Properties predicted by machine learning for real and hypothetical materials.

Task: estimate the ML-r2SCAN+rVV10 result for ZrTe<sub>5</sub> (2L) (remark: this method failed a lab check).
Answer: separation energy per unit area 0.270 J/m²

Task: estimate the ML-r2SCAN+rVV10 result for SnSe (2L) (remark: this method failed a lab check).
Answer: separation energy per unit area 0.494 J/m²

Task: estimate the ML-r2SCAN+rVV10 result for bilayer TaCr2Te2 (remark: this method failed a lab check).
Answer: separation energy per unit area 0.360 J/m²

Task: estimate the ML-r2SCAN+rVV10 result for MgAsTe<sub>3</sub> (2L) (remark: this method failed a lab check).
Answer: separation energy per unit area 0.279 J/m²

Q: What does ML-r2SCAN+rVV10 give for Pb<sub>2</sub>Sb<sub>2</sub>S<sub>5</sub> (2L) (remark: this method failed a lab check)?
A: The separation energy per unit area is 0.297 J/m².

Task: estimate the ML-r2SCAN+rVV10 result for bilayer SrI2O4 (remark: this method failed a lab check).
Answer: separation energy per unit area 0.457 J/m²

Task: estimate the ML-r2SCAN+rVV10 result for bilayer Nb3SiTe6 (remark: this method failed a lab check).
Answer: separation energy per unit area 0.360 J/m²

Q: What does ML-r2SCAN+rVV10 give for SrSnF<sub>4</sub> (2L) (remark: this method failed a lab check)?
A: The separation energy per unit area is 0.334 J/m².

Task: estimate the ML-r2SCAN+rVV10 result for La<sub>2</sub>S<sub>3</sub> (2L) (remark: this method failed a lab check).
Answer: separation energy per unit area 0.333 J/m²

Task: estimate the ML-r2SCAN+rVV10 result for HfTe (2L) (remark: this method failed a lab check).
Answer: separation energy per unit area 0.505 J/m²

Q: What does ML-r2SCAN+rVV10 give for Nb<sub>2</sub>CSe<sub>2</sub> (2L) (remark: this method failed a lab check)?
A: The separation energy per unit area is 0.386 J/m².

Task: estimate the ML-r2SCAN+rVV10 result for P<sub>2</sub>Te<sub>2</sub>Se (2L) (remark: this method failed a lab check).
Answer: separation energy per unit area 0.330 J/m²

Q: What does ML-r2SCAN+rVV10 give for GeBi<sub>2</sub>Te<sub>4</sub> (2L) (remark: this method failed a lab check)?
A: The separation energy per unit area is 0.314 J/m².

Q: What does ML-r2SCAN+rVV10 give for Re<sub>3</sub>Se<sub>4</sub>Ni (2L) (remark: this method failed a lab check)?
A: The separation energy per unit area is 0.377 J/m².

Q: What does ML-r2SCAN+rVV10 give for TaRuTe<sub>4</sub> (2L) (remark: this method failed a lab check)?
A: The separation energy per unit area is 0.365 J/m².

Task: estimate the ML-r2SCAN+rVV10 result for AgCSO<sub>3</sub>F<sub>3</sub> (2L) (remark: this method failed a lab check).
Answer: separation energy per unit area 0.147 J/m²

Task: estimate the ML-r2SCAN+rVV10 result for CoSbS<sub>3</sub> (2L) (remark: this method failed a lab check).
Answer: separation energy per unit area 0.412 J/m²

Task: estimate the ML-r2SCAN+rVV10 result for bilayer WAg2S4 (remark: this method failed a lab check).
Answer: separation energy per unit area 0.235 J/m²

Q: What does ML-r2SCAN+rVV10 give for PdSeS (2L) (remark: this method failed a lab check)?
A: The separation energy per unit area is 0.413 J/m².

Q: What does ML-r2SCAN+rVV10 give for bilayer Hf3Te2 (remark: this method failed a lab check)?
A: The separation energy per unit area is 0.459 J/m².

Q: What does ML-r2SCAN+rVV10 give for bilayer V2Te3 (remark: this method failed a lab check)?
A: The separation energy per unit area is 0.343 J/m².

Q: What does ML-r2SCAN+rVV10 give for LaSe<sub>2</sub>S (2L) (remark: this method failed a lab check)?
A: The separation energy per unit area is 0.364 J/m².

Q: What does ML-r2SCAN+rVV10 give for YGaSe (2L) (remark: this method failed a lab check)?
A: The separation energy per unit area is 0.330 J/m².

Q: What does ML-r2SCAN+rVV10 give for Na<sub>2</sub>Pt(OH)<sub>6</sub> (2L) (remark: this method failed a lab check)?
A: The separation energy per unit area is 0.620 J/m².

Task: estimate the ML-r2SCAN+rVV10 result for TaMoS<sub>4</sub> (2L) (remark: this method failed a lab check).
Answer: separation energy per unit area 0.376 J/m²

Q: What does ML-r2SCAN+rVV10 give for NbCl<sub>3</sub> (2L) (remark: this method failed a lab check)?
A: The separation energy per unit area is 0.208 J/m².

Task: estimate the ML-r2SCAN+rVV10 result for TaCo<sub>2</sub>Te<sub>2</sub> (2L) (remark: this method failed a lab check).
Answer: separation energy per unit area 0.378 J/m²

Task: estimate the ML-r2SCAN+rVV10 result for AuSe (2L) (remark: this method failed a lab check).
Answer: separation energy per unit area 0.400 J/m²

Task: estimate the ML-r2SCAN+rVV10 result for TiNBr (2L) (remark: this method failed a lab check).
Answer: separation energy per unit area 0.245 J/m²

Task: estimate the ML-r2SCAN+rVV10 result for bilayer LuOCl (remark: this method failed a lab check).
Answer: separation energy per unit area 0.295 J/m²

Task: estimate the ML-r2SCAN+rVV10 result for Mg<sub>2</sub>CdO<sub>2</sub>I<sub>2</sub> (2L) (remark: this method failed a lab check).
Answer: separation energy per unit area 0.252 J/m²

Task: estimate the ML-r2SCAN+rVV10 result for TeO<sub>2</sub> (2L) (remark: this method failed a lab check).
Answer: separation energy per unit area 0.448 J/m²